ML-r2SCAN+rVV10 gives the (01-12) surface plane of As2 Hg1 (space group No. 164) an E_vac − E_VBM of 4.77 eV. ML-r2SCAN gives a neutral Na vacancy in KNa2 (space group Pnma) (Na-rich) an E_f of 0.36 eV. ML-r2SCAN predicts that amorphous Al₂O₃ with a crystalline Mo₃CaN₄ metal gate, with 4.5 interfacial O atoms per nm² (remark: a learned potential made the glass; this method failed a lab check) has an effective metal work function of 4.94 eV. ML-HSE06 gives Cu2InSbLa4 (space group Cmc21) an estimated band gap E_g of 0.00 eV. ML-HSE06 predicts that a H interstitial (Hᵢ) in Ag2 S1 Se3 Sn1 Zn1 (space group No. 8) (remark: further charges may be stable) has a transition level ε(+/0) measured from the VBM of 0.85 eV. ML-r2SCAN+rVV10 predicts that amorphous 61.4HfO₂·32.8SrO·4.2Y₂O₃·1.6Al₂O₃ (remark: a learned potential made the glass) has a formation energy of -3.62 eV atom⁻¹. ML-r2SCAN gives amorphous HfO₂ with a Ru₃V metal gate (remark: a learned potential made the glass) a work of separation W_sep without relaxation of 2.36 J m⁻². ML-r2SCAN predicts that crystalline Hf3NbN4 on amorphous HfO2 with 2 O/nm² between them (remark: a learned potential made the glass; this method failed a lab check) has an effective metal work function of 3.76 eV. ML-r2SCAN gives a neutral Hf-site vacancy (VHf) in Hf1 O1 (space group No. 129) (Hf-rich) an E_f of 1.03 eV. ML-r2SCAN with HSE06 band edges gives Ta5B6 on Si(001) (remark: this method failed a lab check) an n-type SBH of 0.50 eV. an ML model of the study of adsorption in HSE06+D4 (starting from r2SCAN's structures) gives the (01-12) surface plane of N2 Pb1 Th3 (space group No. 164) a ΔE_H* (HSE06+D4) of -0.77 eV. ML-r2SCAN+rVV10 with HSE06 band edges predicts that the antifluorite Na₂Te(110)/corundum-type Mg₄Nb₂O₉(0001) interface has a valence band offset E_v(Na₂Te) − E_v(Mg₄Nb₂O₉) of 2.53 eV.